Surrogate-model predictions

surrogate r2SCAN+rVV10 run on Na (100) grown on AgAlO2 (10-10) (remark: this method failed a lab check: work of separation) finished: interfacial work of separation = 1.07 J/m2
surrogate r2SCAN+rVV10 run on CoAl (110) grown on BaMg2As2 (0001) (remark: this method failed a lab check: work of separation) finished: interfacial work of separation = 1.48 J/m2
surrogate r2SCAN+rVV10 run on ZrRu (100) grown on Nb2Se (001) finished: interfacial work of separation = 2.82 J/m2
surrogate r2SCAN+rVV10 run on P63/mmc Nb2AlC(10-10) on P63/mmc Lu(0001) finished: interfacial work of separation = 2.64 J/m2
surrogate r2SCAN+rVV10 run on Ccce AuSn4(001) on P-6m2 WC(11-20) finished: interfacial work of separation = 2.38 J/m2
surrogate r2SCAN+rVV10 run on Pt (111) on top of Y2Si2O7 (110) (thortveitite structure) (remark: this method failed a lab check: a work of adhesion's change between two substrates) finished: interfacial work of separation = 1.15 J/m2
surrogate r2SCAN+rVV10 run on I4/mmm Rb2HgO2(001) on P-3m1 La2O3(0001) finished: interfacial work of separation = 0.22 J/m2
surrogate r2SCAN+rVV10 run on NbAs2 (10-1) grown on MgPd (100) finished: interfacial work of separation = 2.18 J/m2